# Estimates from a network trained on simulations for known or invented materials

When yttrium oxide sulfide in Amm2 is calculated with ML-r2SCAN, the estimated band gap is 3.39 eV.

When the (100) surface of W3Pb in Pmmn is calculated with ML-r2SCAN, the work function is 4.47 eV.

We ran ML-r2SCAN+rVV10 on a film of rhombohedral PdCoO2(0001) on cubic BaSe(100) (remark: this method failed a lab check) and found that its work of separation is 1.79 J/m².

When MnTe6O13 in P-1 is calculated with ML-r2SCAN+U and HSE06, the static permittivity is 23.4.

When CaC5ONH5Cl2 in C2/c is calculated with ML-r2SCAN and r2SCAN+rVV10, the electronic permittivity is 2.86.

We ran ML-r2SCAN+rVV10 with HSE06 band edges on a Sn atom occupying a Te lattice site (Sn_Te) in Cd2HgTe2Se in Cmc2_1 (remark: further charges may be stable) and found that its transition level above valence band (0/-1) is 0.75 eV.

We ran ML-r2SCAN+rVV10 on a film of β-TeO3(11-20) on hexagonal ScB2(0001) (remark: this method failed a lab check) and found that its work of separation is 6.39 J/m².

When NdLiS2 in R-3m is calculated with ML-r2SCAN and r2SCAN+rVV10, the static permittivity is 21.0.

When SnAgI4 in C2/m is calculated with ML-r2SCAN, the shear modulus is 5.5 GPa.

When Mg3Mo in P63cm is calculated with ML-r2SCAN, the resistivity at 300 K is 26.7 μΩ cm.

We ran ML-r2SCAN on Ni7Ca3 metallic glass (remark: a learned potential made the glass) and found that its formation energy is 0.00 eV/atom.

When the (0001) AgRh3LaB surface in P6/mmm is calculated with ML-r2SCAN, the adsorption energy of CO by r2SCAN is -2.52 eV.